Estimated by a model fitted to DFT

ML-estimated DFT-HSE06 gives the Zr_Hf-Mn_Hf associate in monoclinic hafnium(IV) oxide (P21/c, no. 14) (remark: shallow levels aren't counted) a (+1/0) defect level above the top of the valence band of 1.08 eV. ML-predicted DFT-HSE06 predicts that interstitial Be (Be_i) diffusion in ordered Si0.5Ge0.5 (F-43m, no. 216) (ordered zinc-blende, neutral) has a migration barrier of 0.64 eV.